Estimates, from a fitted model

Columns: ML-estimated Debye temperature θ_D [K]; ML-estimated heat of formation [eV/atom]; ML-estimated bulk modulus [GPa]
Fe<sub>0.3</sub>La<sub>0.7</sub> is 150 -0.01 33.6
NdGa2Si2 is 330 -0.49 83
TmAl<sub>2</sub>SiC is 450 -0.47 116
K2CuP is 230 -0.42 24.5
CeTeGe is 230 -1.18 58
Hf<sub>3</sub>Sb<sub>4</sub>Pd<sub>4</sub> is 260 -0.76 106
CoCuGe is 370 -0.11 151
Ta<sub>0.36</sub>Mo<sub>0.64</sub>B<sub>2</sub> is 690 -0.48 297
LaGe<sub>3.8</sub>Pt<sub>0.2</sub> is 290 -0.54 83
Tl2Ge is 110 0.08 36.6
samarium tin carbide (SmSn2C2) is 280 -0.09 85
Nb<sub>0.87</sub>Mo<sub>0.13</sub> is 280 -0.05 179
ZrFe1.6Mn0.4 is 410 -0.25 149
CsHg<sub>0.9</sub>Pb<sub>0.1</sub> is 83 -0.29 10.5
Ta<sub>0.33</sub>Si<sub>2</sub>Mo<sub>0.67</sub> is 670 -0.46 207
trigonal Au<sub>0.63</sub>Pt<sub>0.37</sub>Te<sub>2</sub> (P-3m1) is 180 -0.14 52
CaBi<sub>2</sub>Pt is 170 -0.65 70
cubic PrCu2Sn intermetallic (Fm-3m, No. 225) is 250 -0.47 81
cubic YCaBi (F-43m) is 220 -0.84 47.2
SrSn<sub>4</sub>As<sub>12</sub> is 230 -0.21 44.3
cubic Sr<sub>0.5</sub>Yb<sub>0.5</sub> (Fm-3m) is 130 -0.06 15.2
Ce<sub>3</sub>Sb<sub>4</sub>Pt<sub>3</sub> is 240 -1.17 97
MgZr<sub>2</sub>Si<sub>5</sub>Pd<sub>2</sub>Rh is 410 -0.80 152
Ba<sub>0.72</sub>K<sub>0.28</sub>SbO<sub>3</sub> is 430 -2.24 124